Estimated by a model fitted to DFT

R-3 Mo3Te4(10-11) on Fm-3m CaTe(100)
functional: surrogate r2SCAN+rVV10
remark: this method failed a lab check: work of separation
interfacial work of separation: 0.4 J m⁻²

Ir (100)/KSmS2 (0001) interface
functional: surrogate r2SCAN+rVV10
remark: this method failed a lab check: work of separation
interfacial work of separation: 0.5 J m⁻²

Cmcm YSi(111) on Cmmm Ta5B6(010)
functional: surrogate r2SCAN+rVV10
interfacial work of separation: 3.39 J m⁻²

LaNi2 (111)/TbHg (110) interface
functional: surrogate r2SCAN+rVV10
interfacial work of separation: 2.27 J m⁻²

hexagonal C (0001)/ScB2 (11-20) interface
functional: surrogate r2SCAN+rVV10
interfacial work of separation: 0.75 J m⁻²

YAg (110)/HoTl (111) interface
functional: surrogate r2SCAN+rVV10
interfacial work of separation: 1.93 J m⁻²

Zr3AlN (001)/Bi (0001) interface
functional: surrogate r2SCAN+rVV10
interfacial work of separation: 1.59 J m⁻²

YRh2 (100)/Nb3Sn (100) interface
functional: surrogate r2SCAN+rVV10
interfacial work of separation: 4.65 J m⁻²